Rough figures, taken from calculations and perturbed at random.

Q: What is the approximate DFT-r2SCAN ε(+/2+) − Ev for an iron-on-aluminum substitution in alpha-Al2O3? A: about 1.08 eV.
For reference, the approximate DFT-HSE06 ε(0/+) − Ev for a phosphorus-on-silicon substitution next to a vacant silicon site in 4H-SiC (remark: P_Si–v_Si(+1) can rearrange into a lower defect; P_Si–v_Si can rearrange into a lower defect) is about 1.0 eV.
For the ε(-/0) − Ev of Ge on Si's site next to S on O's site in alpha-quartz SiO2 (P3221), approximate DFT-r2SCAN yields 5.55 eV.
Evaluating the ε(3-/2-) − Ev for an yttrium-on-aluminum substitution next to a vacant nitrogen site in 2H-AlN (remark: at or just beyond a band edge in HSE06) with approximate PBE0 gives 5.79 eV.
Note that the approximate DFT-HSE06 ε(-/0) − Ev for a sodium-on-copper substitution next to a zinc-on-copper substitution in cubic Cu2O (copper oxide) (Pn-3m) is about 2.39 eV.
The approximate PBE0 data give the ε(-/0) − Ev for a chlorine-on-oxygen substitution in C-type Y2O3 as 4.96 eV.
Result for a lanthanum-on-zirconium substitution next to an interstitial hydrogen atom in monoclinic HfZrO4 (hafnium zirconium oxide) (Pc, an ordered alloy), approximate DFT-r2SCAN level, ε(2-/0) − Ev: 3.03 eV.
